Machine-learning estimates, not calculations

2H-MoS2, first-neighbour pair formed by interstitial H and Te occupying one S site
functional: ML-predicted HSE06
pair binding energy (Te_S(0) + H_i(0) → Te_S–H_i(0)): -0.01 eV

beta-Ga2O3 in C2/m, Ba_Ga substitutional defect as a nearest neighbour of one H atom in an interstitial position
functional: estimated HSE06
neutral binding energy: 3.8 eV

HfZrO4 in Pc, F on O's site next to Zn on Hf's site, an ordered alloy
functional: ML-HSE06
pair binding energy for a Fermi level at the host's own trapped hole's level: 0.23 eV

α-quartz SiO2, complex of the P-on-Si substitution and an extra Na atom between lattice sites at nearest-neighbour separation
functional: ML-estimated HSE06
binding energy of the 0 complex: 1.98 eV

monoclinic HfO2, Fe at a site normally held by Hf and one Lu atom in place of a host Hf atom on neighbouring sites
functional: estimated HSE06
stabilization energy of the pair in Fe_Hf(0) + Lu_Hf(-1) → Fe_Hf–Lu_Hf(-1): 0.2 eV

beta-Si3N4 in P63/m, nearest-neighbour configuration of Ge occupying one Si site and Li occupying one Si site
functional: ML-HSE06
binding energy (positive if they attract) (Ge_Si(0) + Li_Si(-2) → Ge_Si–Li_Si(-2)): 0.05 eV

diamond cubic Si in Fd-3m, In occupying one Si site as a nearest neighbour of the F_Si substitutional defect
functional: ML-estimated HSE06
complex binding energy, F_Si(0) + In_Si(-1) → F_Si–In_Si(-1): 1.57 eV

2H-WS2 in P63/mmc, Te at a site normally held by S and a single H interstitial side by side
functional: estimated HSE06
binding energy, neutral complex from neutral partners: -0.04 eV

diamond, Si replacing a C atom paired with a Cr interstitial
functional: ML-HSE06
binding energy (positive if they attract) (Si_C(0) + Cr_i(0) → Si_C–Cr_i(0)): 0.79 eV

4H-SiC, H interstitial next to a Na interstitial
functional: ML-HSE06
equilibrium binding energy at mid-gap: 0.5 eV

rutile SnO2, Al in place of one Sn atom next to Mo in place of one Sn atom
functional: ML-HSE06
energy released by the reaction Al_Sn(-1) + Mo_Sn(+1) → Al_Sn–Mo_Sn(0): 0.57 eV

α-Al2O3, B on Al's site next to Ge on Al's site
functional: ML-predicted HSE06
reaction energy gain for B_Al(-2) + Ge_Al(-3) → B_Al–Ge_Al(-5): 0.17 eV